Output of a DFT surrogate for materials that may not exist:

Cs₂TlInSb₂ (010) (Ibam) by ML-r2SCAN+rVV10 => ionization potential 1.86 eV
fcc Au, dilute Sr dopant by ML-DFT-r2SCAN => heat of solution from its element -1.39 eV
Cu3Ga (Cmcm), (010) surface by ML-DFT-r2SCAN => adsorption energy of H by r2SCAN -0.15 eV
BeTe(110) [F-43m]/MnF₂(100) [P4₂/mnm] interface by ML-r2SCAN+rVV10 with HSE06 band edges => valence offset (film less substrate) 2.54 eV
amorphous Hf50Al25Si25 oxynitride with 14% N by ML-r2SCAN with HSE06's shift (remark: a learned potential made the glass; this method failed a lab check) => estimated Tauc gap 4.67 eV
ZnCdInMo₈AsW₈ (113) (Pmm2) by ML-DFT-r2SCAN => work function 4.47 eV
glassy Si₁₈.₉Al₁₄.₃Ti₂.₅O₆₄.₃ by ML-r2SCAN with HSE06's shift (remark: a learned potential made the glass; this method failed a lab check) => estimated Tauc gap 4.51 eV
Sr7Ca5Si8O28 (P1) by ML-DFT-r2SCAN => formation energy -3.30 eV per atom
FeReNiAs₂O₁₁ (Cmcm) by ML-r2SCAN+U => mean electron effective mass 3.5 electron masses
YH₂ on AlGaN₂(0001) by ML-DFT-r2SCAN => interface energy 0.66 J/m²
Sr₂SiGeN₄ (Pca2₁) by ML-DFT-r2SCAN => formation energy -1.04 eV per atom
ZrAg2 (Fddd) by ML-DFT-r2SCAN => plasma frequency 3.20 eV
Y₃Ge₄ (P3) by ML-DFT-r2SCAN => shear modulus 46.0 GPa
MgPtF₆ (Fm-3m) by ML-r2SCAN+U => hole mass 4.2 m_e
Sn(110) [I4₁/amd] contact on LaAlO₃(11-20) [R-3c] by ML-r2SCAN+rVV10 with HSE06 band edges (remark: this method failed a lab check) => electron barrier 1.54 eV
MnAl6As5P3 (P-4m2) by ML-r2SCAN+rVV10 => bulk modulus 77 GPa
CsLiBaP₂O₇ (010) (P2₁/c) by ML-DFT-r2SCAN => ionization potential 5.74 eV
C8H7IO2Ru (P21212), interstitial Li by ML-DFT-HSE06 (remark: further charges may be stable) => transition level above valence band (+1/0) 2.71 eV
Hf₃Al₅SiC₆ (Fm-3m) by ML-DFT-r2SCAN => resistivity at 300 K 32.5 μΩ cm
YScO₃/CaSnO₃ heterojunction, coherently strained to (001)-oriented Ba₀.₅Pb₀.₅Hf₀.₂₅Sn₀.₇₅O₃ by an ML model of a dielectric-dependent hybrid + spin-orbit coupling (remark: this method failed a lab check) => hole barrier from the first layer into the second 0.83 eV
V₃Sb(111) [Pm-3n] contact on BeS(110) [F-43m] by ML-r2SCAN+rVV10 with HSE06 band edges (remark: this method failed a lab check) => electron barrier 1.41 eV
NaAl(NO3)4 (P21/c) by ML-DFT-r2SCAN (remark: without LO-TO splitting) => highest zone-center phonon frequency 1594 cm⁻¹
Li2SnP6O18 (P1) by ML-r2SCAN, quasi-harmonic to first order => mean linear thermal expansion at 300 K by r2SCAN 9.9 10⁻⁶/K
Au₆ZnSn₂ (Cmmm) by ML-DFT-r2SCAN => plasma frequency 6.33 eV
Lu₃RhN (Pm-3m) by ML-DFT-PBEsol => resistivity at 300 K 29.6 μΩ cm
Hg₄SeS₃ (P-43m) by ML-r2SCAN+rVV10 => estimated band gap 0.00 eV
Sb₇PbAu₂ (C2) by ML-PBEsol + spin-orbit coupling => resistivity at 300 K 51 μΩ cm
LaOAt (P4/nmm) by ML-DFT-r2SCAN => bulk modulus 27.0 GPa
LiBi15In15AsO48 (P1) by ML-DFT-HSE06 => formation energy -1.33 eV per atom
Rb₂Gd₂TeS₃ (P3m1) by ML-r2SCAN+rVV10 => mean electron effective mass 0.66 electron masses
BaDy₂Te₄ (Pnma) by ML-r2SCAN+rVV10 => hole mass 0.52 m_e
As₂PbW₄Se₄S₉ (10-1) (P2₁/m) by ML-r2SCAN+rVV10 => ionization potential 5.00 eV